Output of a DFT surrogate for real and hypothetical materials (not simulated directly):

We ran ML-r2SCAN meta-GGA on Dy2Rh4O9 (No. 165) (temperature: 300) and found that its κL (avg., isotopically pure, 300 K, r2SCAN-BTE) is 10.5 W/(m·K).
When Be2Al6Ge5P8N4 (No. 115) (temperature: 300) is calculated with ML-r2SCAN meta-GGA, the κL (avg., isotopically pure, 300 K, r2SCAN-BTE) is 43 W/(m·K).
We ran ML-r2SCAN meta-GGA on KAsWO6 (No. 2) and found that its κL (avg., isotopically pure, 300 K, r2SCAN-BTE) is 1.72 W/(m·K).
We ran ML-r2SCAN meta-GGA on Tl2YSc5Te10 (No. 6) and found that its κL (avg., isotopically pure, 300 K, r2SCAN-BTE) is 0.51 W/(m·K).
When LaWO3 (No. 14) (T/K = 300) is calculated with ML-r2SCAN+U, the κL (isotopically pure) is 4.4 W/(m·K).
When LuGaN2 (No. 122) (T/K = 300) is calculated with ML-r2SCAN meta-GGA, the κL (isotopically pure) is 21.6 W/(m·K).
When Er2TiS5 (No. 12) (temperature: 300) is calculated with ML-r2SCAN+rVV10, the κL (avg., isotopically pure, 300 K, r2SCAN-BTE) is 3.3 W/(m·K).
When Sn (P43212) (at 300 K) is calculated with ML-r2SCAN meta-GGA, the κL (isotopically pure) is 3.5 W/(m·K).
When stannite Cu2FeSnS4 is calculated with ML-r2SCAN+rVV10, the κL (avg., isotopically pure, 300 K, r2SCAN-BTE) is 9.5 W/(m·K).
We ran ML-r2SCAN meta-GGA on FrNa2AsO4 (No. 121) and found that its κL (avg., isotopically pure, 300 K, r2SCAN-BTE) is 1.57 W/(m·K).
We ran ML-r2SCAN meta-GGA on C12H12N2O8U (No. 2) (T/K = 300) and found that its κL (isotopically pure) is 1.50 W/(m·K).
When Ca6Co3FeO12 (No. 5) (T/K = 300) is calculated with ML-r2SCAN+U, the κL (isotopically pure) is 4.1 W/(m·K).